Estimates for ideal, clean interfaces

| Compound | Theory | Remark | Work of separation [J/m^2] |
|---|---|---|---|
| orthorhombic Ru2Si (001) deposited on cubic Co2MnGa (100) | estimated r²SCAN+rVV10 | - | 4.61 |
| Pm-3m Sc3InN(100) on P63/mmc MoTe2(0001) | estimated r²SCAN+rVV10 | this method failed a lab check: work of separation | 0.96 |
| Al (001) deposited on α-cristobalite-structured SiO2 (111) | estimated r²SCAN+rVV10 | this method failed a lab check: a work of adhesion's change between two substrates | 0.74 |
| P4/mbm Hf3Ge2(110) on I41/amd TiO2(101) | estimated r²SCAN+rVV10 | this method failed a lab check: work of separation | 2.46 |
| P4/mbm Mo3B2(100) on Fm-3m GeTe(111) | estimated r²SCAN+rVV10 | this method failed a lab check: work of separation | 2.84 |
| cubic Cu3Au (110) deposited on α-Ga (111) | estimated r²SCAN+rVV10 | - | 2.51 |
| cubic FeSi (100) deposited on cubic NaF (100) | estimated r²SCAN+rVV10 | - | 0.72 |
| cubic LaPd3 (110) deposited on cubic BaSnO3 (100) | estimated r²SCAN+rVV10 | this method failed a lab check: work of separation | 2.4 |
| cubic ZrO2 (110) deposited on trigonal CaSb2O6 (10-12) | estimated r²SCAN+rVV10 | - | 1.83 |
| hexagonal Cd (0001) deposited on β-ZrMo2O8 (20-1) | estimated r²SCAN+rVV10 | this method failed a lab check: work of separation | 0.51 |
| face-centered cubic Al (110) deposited on tetragonal K2PtCl4 (001) | estimated r²SCAN+rVV10 | this method failed a lab check: work of separation | 0.17 |
| Fm-3m GeTe(100) on Pbam PbZrO3(001) | estimated r²SCAN+rVV10 | - | 0.78 |
| P42/mnm TaO2(100) on Fm-3m InTe(111) | estimated r²SCAN+rVV10 | - | 0.44 |
| Mo(110) on In2O3(01−12) (corundum structure) | estimated r²SCAN+rVV10 | this method failed a lab check: a work of adhesion's change between two substrates | 3.04 |
| orthorhombic Si2CN4 (100) deposited on chalcopyrite CuAlTe2 (110) | estimated r²SCAN+rVV10 | - | 0.81 |
| orthorhombic SrSn (001) deposited on tetragonal Co2B (101) | estimated r²SCAN+rVV10 | - | 2.11 |
| full-Heusler Co2MnSn (110) deposited on tetragonal PbTiO3 (100) | estimated r²SCAN+rVV10 | this method failed a lab check: work of separation | 1.7 |
| hexagonal Ru (10-10) deposited on tetragonal Pb2ZrTiO6 (110) [perovskite (100)] | estimated r²SCAN+rVV10 | this method failed a lab check: work of separation | 2.13 |
| tetragonal CoGa3 (001) deposited on hexagonal Tm (0001) | estimated r²SCAN+rVV10 | - | 3.39 |
| hexagonal Zn (0001) deposited on trigonal AgScSe2 (0001) | estimated r²SCAN+rVV10 | this method failed a lab check: work of separation | 1.27 |
| Fm-3m Al(111) on Fddd TiSi2(001) | estimated r²SCAN+rVV10 | - | 2.75 |
| body-centered cubic W (110) deposited on ζ-Fe2N-type W2C (010) | estimated r²SCAN+rVV10 | - | 5.7 |
| orthorhombic FeAl3Si2 (001) deposited on loellingite FeAs2 (101) | estimated r²SCAN+rVV10 | this method failed a lab check: work of separation | 2.78 |
| fluorite-type PtIn2 (111) deposited on trigonal Li2CeN2 (0001) | estimated r²SCAN+rVV10 | this method failed a lab check: work of separation | 0.83 |
| Cd(0001) on HfO2(−111) (baddeleyite structure) | estimated r²SCAN+rVV10 | this method failed a lab check: a work of adhesion's change between two substrates | 0.61 |
| Mo (110) deposited on Si2N2O (010) | estimated r²SCAN+rVV10 | this method failed its lab check | 2.68 |
| orthorhombic Ir2Si (100) deposited on face-centered cubic Pb (100) | estimated r²SCAN+rVV10 | - | 2.62 |
| cubic LuPd (100) deposited on cubic Cu3Au (100) | estimated r²SCAN+rVV10 | - | 3.29 |
| cubic Ti2C (100) deposited on monoclinic CuAl (001) | estimated r²SCAN+rVV10 | - | 2.96 |
| orthorhombic NiGe (001) deposited on tetragonal Sn (110) | estimated r²SCAN+rVV10 | - | 1.67 |
| L12 ScRh3 (111) deposited on CuAu-I-type MnPt (101) | estimated r²SCAN+rVV10 | - | 4.33 |
| Sr (001) deposited on OsO2 (110) | estimated r²SCAN+rVV10 | this method has passed no lab check, and failed one on pairs that react | 2.82 |